Properties predicted by machine learning for possibly hypothetical materials.

Task: estimate the ML-DFT (r2SCAN) result for Ba<sub>3</sub>PbSi<sub>8</sub>O<sub>8</sub>N<sub>8</sub> (space group P2) (remark: without LO-TO splitting).
Answer: highest Γ-point phonon frequency 1116 cm⁻¹

Task: estimate the ML-r2SCAN on a learned potential's paths result for V<sub>Na</sub> migration in Na<sub>4</sub>Ta<sub>3</sub>NbO<sub>12</sub> (space group R3) (ion charge: 1, path: the easiest).
Answer: migration energy 1.20 eV

Task: estimate the ML-r2SCAN+rVV10 result for non-crystalline TiPON (25 at.% Ti, 10.7 at.% P, 39.2 at.% O and 25.1 at.% N) (remark: a learned potential made the glass).
Answer: formation energy E<sub>f</sub> -2.36 eV atom⁻¹

Q: What does ML-RPBE give for the (20-1) MnSn<sub>7</sub>O<sub>16</sub> surface (space group P2<sub>1</sub>/m)?
A: The OH adsorption energy (RPBE) is 1.22 eV.

Q: What does ML-GW (G₀W₀@r2SCAN) give for Ca<sub>6</sub>MnO<sub>7</sub>(OH) (space group Pc)?
A: The predicted energy gap is 3.79 eV.

Task: estimate the ML-r2SCAN+rVV10 result for the (211) Cs<sub>3</sub>RbPb<sub>2</sub>Sn<sub>2</sub> surface (space group P23).
Answer: surface formation energy 0.29 J/m²

Q: What does ML-r2SCAN+rVV10 with HSE06 band edges give for Im-3m Nb(110) on F-43m CdS(100), fit 2 (remark: this method failed a lab check)?
A: The n-type SBH is 0.45 eV.

Task: estimate the ML-DFT (r2SCAN) result for amorphous Fe78B14Ta8 (remark: a learned potential made the glass).
Answer: formation energy E<sub>f</sub> 0.07 eV atom⁻¹

Task: estimate the ML-r2SCAN+rVV10 result for the (10-2) Pb<sub>2</sub>PtSe<sub>4</sub> surface (space group P2<sub>1</sub>/c).
Answer: surface formation energy 0.39 J/m²

Task: estimate the ML-r2SCAN on a learned potential's paths result for V<sub>O</sub> migration in LiInSnO<sub>4</sub> (space group Imma) (ion charge: -2, path: the easiest).
Answer: migration energy 0.87 eV

Q: What does ML-hybrid DFT (HSE06) give for Tl<sub>2</sub>WO<sub>6</sub> (space group C2/m)?
A: The predicted energy gap is 2.11 eV.

Q: What does ML-DFT (r2SCAN) give for Cs<sub>2</sub>La<sub>3</sub>Cu<sub>4</sub>O<sub>3</sub> (space group Cmcm)?
A: The shear elastic modulus is 14.3 GPa.